Calculated results with some random noise added

## β-Si3N4, Mg substitutional on Si paired with a Ti substitutional on Si
approximate HSE results
remark: the host may rearrange around Mg_Si–Ti_Si(+1)
donor level (+1/0) above E_v: 0.43 eV

## 2H-WS2, C substitutional on S paired with a W vacancy
approximate HSE results
acceptor level (0/-1) above E_v: 1.04 eV

## sinoite (Si2N2O), Al substitutional on Si paired with an O-on-N antisite
approximate HSE results
remark: the host may rearrange around Al_Si–O_N(-2)
transition level (0/-2) above E_v: 5.34 eV

## 4H-SiC in P63mc, interstitial F next to interstitial F
approximate HSE results
remark: the host may rearrange around F_i–F_i(+2)
transition level (+2/0) above E_v: 0.63 eV

## alpha-quartz SiO2 in P3_221, no. 154, F substitutional on O paired with a Si vacancy
approximate HSE results
acceptor level (0/-1) above E_v: 3.29 eV

## h-BN, Mg substitutional on B paired with a Si substitutional on B
approximate HSE results
remark: the host may rearrange around Mg_B–Si_B(-1); the host may rearrange around Mg_B–Si_B(-2)
double acceptor level (-1/-2) above E_v: 4.36 eV

## α-Al2O3 in R-3c, no. 167, C substitutional on O paired with a F substitutional on O
approximate HSE results
double donor level (+2/+1) above E_v: 2.47 eV

## Si-I, substitutional As atom paired with a substitutional Zn atom
approximate HSE results
acceptor level (0/-1) above E_v: 0.14 eV